Estimated by a model fitted to DFT

[surrogate r2SCAN+rVV10] Pnnm NiSb2(101) on Fm-3m PbSe(100) (remark: this method failed a lab check: work of separation): work of separation (WoS) = 0.67 J/m^2
[surrogate r2SCAN+rVV10] Fm-3m Pb(110) on Cmc21 BaZnF4(010) (remark: this method failed a lab check: work of separation): work of separation (WoS) = 0.27 J/m^2